# Estimates from a network trained on simulations (not simulated directly)

With ML-r2SCAN meta-GGA, we obtain for trigonal Nb3VC2As2 (P3m1, trigonal) an interband ε2 (1.5 eV) of 29.0.

With ML-r2SCAN meta-GGA, we obtain for tetragonal LaUPtAu2 (P4/mmm, tetragonal) a reflectance (633 nm) of 55.4 %.

With ML-r2SCAN meta-GGA, we obtain for n = 3 Ruddlesden-Popper Ba4Pb3O10 a gap slope with pressure of 37 meV/GPa.

Calculations on tetragonal NbInAu4 (P4/mmm, tetragonal) with ML-r2SCAN meta-GGA yield a sunlight absorbed by an opaque piece of 32.7 %.

With ML-r2SCAN meta-GGA, we obtain for TiRe (Fd-3m) a largest atomic moment of 0.378 μB.

Calculations on tetragonal Ca4CuCoSi4S14 (P-4, tetragonal) with ML-r²SCAN+U and HSE06 yield an elastic constant (C66) of 17.7 GPa.

Calculations on orthorhombic Mg4Pd12Zn (Fmmm, orthorhombic) with ML-r2SCAN meta-GGA yield a sunlight absorbed by an opaque piece of 35.1 %.

Calculations on CaEuGdFe2S6O (Pm) with ML-r2SCAN meta-GGA yield a lead of parallel spins over the best other order of -133 meV per magnetic atom.

Calculations on tetragonal Sr2Mn2OSe2F2 (I4/mmm, tetragonal) (temp. 300 K) with ML-r2SCAN meta-GGA yield a median free path (heat carriers) of 4.0 nm.

Calculations on hexagonal Zr6ZnSn (P-6m2, hexagonal) with ML-r2SCAN meta-GGA yield a cohesive energy with spin-orbit coupling of 5.02 eV/atom.

With ML-r2SCAN meta-GGA, we obtain for tetragonal YAuCl6 (P422, tetragonal) an estimated least direct gap of 1.75 eV.

With ML-r2SCAN meta-GGA, we obtain for monoclinic Rb3Na2TlF6 (C2/m, monoclinic) an estimated least direct gap of 4.58 eV.

Calculations on hexagonal Pd3PtZn3Sn2 (P-62m, hexagonal) with ML-r2SCAN meta-GGA yield a least unscreened plasma energy over polarisations of 4.77 eV.

With ML-r²SCAN+rVV10, we obtain for Cs2P2S6 (Immm) an elastic constant (C33) of 27 GPa.

With ML-r2SCAN meta-GGA, we obtain for monoclinic ordered Sr0.5Ca0.5Zr0.5Ti0.5O3 (P2/m, monoclinic) an estimated least direct gap slope with log volume of -2.85 eV.

With ML-r2SCAN meta-GGA, we obtain for orthorhombic Y6Rh5Ag (Immm, orthorhombic) an interband ε2 (1.5 eV) of 12.9.